Estimates, from a fitted model

For each compound: ML-estimated atomic volume [Å³]; ML-estimated enthalpy of formation [eV per atom]; ML-estimated Debye temperature [K]; ML-estimated incompressibility [GPa]; ML-estimated isotropic shear modulus [GPa]
K₂SmPWO₈ | 15.7 -2.79 328 55 29.3
H₅AuC₅Br₃ | 15.5 -0.03 158 10.4 5.00
Ir₃Cu₅ | 12.8 0.05 345 210 83
PdSb₃ | 25 -0.28 210 83 31.1
Zr₃SnH₅I₃N₂ | 20 -0.93 200 25.4 16.2
As2H2C4Cl4O | 18.5 -0.25 171 8.6 4.39
P2Pt0.99Ru0.01O7 | 12.2 -1.80 396 56 40.8
Ba2GaRuO6 | 13.4 -2.32 402 136 63
NaAl₂Rh | 15.8 -0.53 373 98 46.7
Cs0.3K0.7NdNb2O7 | 14.6 -3.07 392 87 52
TlSrPSe4 | 29 -0.87 164 25.0 12.1
Ce6B17Pd6 | 12.4 -0.70 426 155 88
Sc₂CrB₂Ir₅ | 13.4 -0.72 356 266 122
NiH₆Ce₄S₆ | 16.3 -1.41 324 66 36.9
YbB₂Ge₂ (Pbam, no. 55) | 14.5 -0.45 361 108 64
NiC₂(SeN)₂ | 17.8 0.26 215 20.5 14.2
Yb₄Ge₂Se₃O₇ | 15.1 -2.57 314 117 46.2
Ba₂Sr₃(SO)₂ | 26 -2.50 244 52 25.5
Tm5Si2Sb | 24 -0.91 266 75 49.7
RbEuC₄O₁₁ | 14.3 -1.86 286 32.8 16.7
Nb₂H₆Ag₃OF₁₄ (Cmc2₁, no. 36) | 12.3 -2.05 200 21.8 7.9
MgPt | 15.4 -0.80 297 134 60
K2As | 34 -0.53 203 19.1 8.9
Cs₃Yb₂Br₉ | 37 -2.15 124 14.5 7.7